These calculated values have been blurred a little, so none is exact

- corundum (Al2O3), C_O-Y_Al pair: approximate HSE06 (1+/0) charge transition level above the VBM 3 eV
- diamond cubic Si [Fd-3m], Bi_Si-Cl_i pair: approximate HSE06 pairing energy for neutral defects (positive if bound) 0.74 eV
- zinc-blende CdTe [F-43m], Cl_Te-H_i pair: approximate HSE06 pairing energy for Fermi energy at mid-gap (positive if bound) -0.06 eV
- C [Fd-3m], Mg on C's site next to interstitial H: approximate HSE06 pairing energy for neutral defects (positive if bound) 3.68 eV
- rutile SnO2 [P42/mnm], v_O: approximate HSE06 (1+/0) charge transition level above the VBM 2.65 eV
- ordered Hf0.5Zr0.5O2 [Pc], C_O-Y_Hf pair, an ordered alloy: approximate HSE06 (remark: the host may rearrange around C_O–Y_Hf(+3)) (3+/1+) charge transition level above the VBM 3.06 eV
- β-Si3N4, B_Si-C_Si pair: approximate HSE06 (1+/0) charge transition level above the VBM 0.72 eV
- zinc-blende InP, P_In-P_In pair: approximate HSE06 (remark: at or just beyond a band edge in HSE06) (3+/2+) charge transition level above the VBM -0.15 eV
- alpha-SnO, Ga_Sn-Y_Sn pair: approximate HSE06 pairing energy for Ga_Sn• + Y_Sn• → (Ga_Sn-Y_Sn)•• (positive if bound) 0.57 eV
- cubic Sc2O3 [Ia-3], Si_Sc-Zr_Sc pair: approximate HSE06 acceptor ionization energy (0/1-) 5.32 eV
- hexagonal La2O3, Si_La-Sr_La pair: approximate HSE06 (remark: the host may rearrange around Si_La–Sr_La(+2)) (2+/1+) charge transition level above the VBM 1.02 eV
- diamond-cubic Ge [Fd-3m], S_Ge-O_i pair: approximate HSE06 (remark: at or just beyond a band edge in HSE06) acceptor ionization energy (0/1-) 0.3 eV
- GeO2 [P3121], Ga_i migration, α-quartz, +3 charge state: approximate r2SCAN migration energy barrier along the [0 0 1] direction 0.25 eV
- beta-Ga2O3 [C2/m], Hf_Ga-N_O pair: approximate HSE06 (2+/1+) charge transition level above the VBM 1.41 eV
- hafnon (HfSiO4), P_Si-v_Hf pair: approximate HSE06 (remark: the host may rearrange around P_Si–v_Hf(+2); P_Si–v_Hf can rearrange into a lower defect; the host may rearrange around v_Hf(+2)) pairing energy for Fermi energy at the valence band edge (positive if bound) -0.07 eV
- 4H-SiC, Mg_Si-O_C pair: approximate HSE06 pairing energy for Fermi energy at the conduction band edge (positive if bound) 1.93 eV
- monoclinic ZrO2 [P21/c], Ge on Zr's site next to N on O's site: approximate HSE06 (remark: the host may rearrange around N_O(+3)) pairing energy for Ge_Zr× + N_O••• → (Ge_Zr-N_O)••• (positive if bound) 2.28 eV
- GaSb [F-43m], Si migration by the interstitial mechanism, zinc-blende, charge 0: approximate r2SCAN 3D migration barrier 0.15 eV
- rhombohedral AlLaO3, N_O-v_Al pair: approximate HSE06 (3-/4-) charge transition level below the CBM 2.99 eV
- SiO2 [P3221], Pt migration by the interstitial mechanism, α-quartz, charge 0: approximate r2SCAN migration energy barrier along the [0 0 1] direction 0.34 eV
- TiO2 (titanium oxide) [P42/mnm], migration of the Si_Ti–v_Ti pair, rutile, -4 charge state: approximate HSE06 3D migration barrier 2.1 eV
- monoclinic HfO2 [P21/c], Lu_Hf-Sn_Hf pair: approximate HSE06 (0/1-) charge transition level below the CBM 4.93 eV
- Y2O3 (yttrium oxide) [Ia-3], La_i migration, bixbyite, +3 charge state: approximate r2SCAN 3D migration barrier 2.03 eV
- wurtzite GaN [P63mc], O_N-O_N pair: approximate HSE06 pairing energy for O_N• + O_N• → (O_N-O_N)•• (positive if bound) -0.27 eV